1. Be16Ga8AsP7N32 (Cm): ML-r2SCANh V/N 8.88 Å^3/atom
2. Rh2GaAl2 (I4/mmm): ML-r2SCAN meta-GGA ratio of absorption cross-section to particle volume for a small sphere suspended in water at wavelengths of 700 to 1350 nm 8.04 μm²/μm³
3. G-phase Ta6Co16Ge7: ML-r2SCAN meta-GGA bulk modulus 222 GPa
4. Cs4HgAs2S8 (P-1): ML-r2SCAN meta-GGA r2SCAN band gap before spin-orbit correction 2.28 eV
5. Ca2Be6As3 (P-62m): ML-r2SCAN meta-GGA dip reflectivity R_dip 31.9 %
6. CsAuCl4 (C2/c): ML-r2SCAN+rVV10 constant-volume specific heat capacity at 298 K 0.297 kJ/(kg K)
7. Mg3GeO (Pnma): ML-r2SCAN meta-GGA ZPE 47.2 meV per atom
8. GdCoGa5 (P4/mmm): ML-r2SCAN meta-GGA Im ε_inter at ħω = 2 eV 24.5